Estimates from a network trained on simulations for known or invented materials (not first-principles results)

Q: What does ML-r2SCAN+rVV10 give for K2SiAs2 in Ibam?
A: The m_h* is 0.97 m0.

Q: What does ML-r2SCAN+rVV10 give for CdSn3Br8 in R-3m?
A: The m_h* is 1.62 m0.

Task: estimate the ML-r2SCAN+rVV10 result for Ba3Si2As4 in P4/nmm.
Answer: m_h* 0.97 m0

Task: estimate the ML-DFT-r2SCAN result for ScBi2O4Cl in P4/mmm.
Answer: m_h* 1.05 m0

Q: What does ML-r2SCAN+U give for Al3Am(BiO3)4 in C2?
A: The m_h* is 13.0 m0.

Q: What does ML-r2SCAN+rVV10 give for KMgHF2 in Pmma?
A: The m_h* is 1.98 m0.

Q: What does ML-DFT-r2SCAN give for Na2CoO3 in Cmc2_1?
A: The m_h* is 11.2 m0.

Task: estimate the ML-DFT-r2SCAN result for GdTa3O9 in P2_1/m.
Answer: m_h* 3.8 m0